Crystal & Space group & Method & Plasma frequency [eV] \\
\hline
AgRuTi2 & P4/mmm, #123 & ML-DFT-r2SCAN & 3.95 \\
Cu2MnTe3 & P6_3mc, #186 & ML-DFT-r2SCAN & 2.82 \\
CoNi2PZr & I4/mmm, #139 & ML-r2SCAN+rVV10 & 3.65 \\
W6Zn & R-3m & ML-DFT-r2SCAN & 4.41 \\
CuGa2Y2 & R-3, #148 & ML-DFT-r2SCAN & 2.57 \\
Al3CuNi4 & Cmmm, #65 & ML-DFT-r2SCAN & 5.75 \\
AuNbPt & Cmcm, #63 & ML-DFT-r2SCAN & 4.64 \\
Au4In11Pd2Y & C2/m, #12 & ML-DFT-r2SCAN & 4.77 \\
Co15HfNb3Ni3 & R3m, #160 & ML-DFT-r2SCAN & 2.42 \\
AgCaLaMg & P3m1, #156 & ML-DFT-r2SCAN & 2.36 \\
Ge4Ni3Pt & Amm2, #38 & ML-DFT-r2SCAN & 4.88 \\
Co2MgSn & Fm-3m, #225 & ML-DFT-r2SCAN & 3.56 \\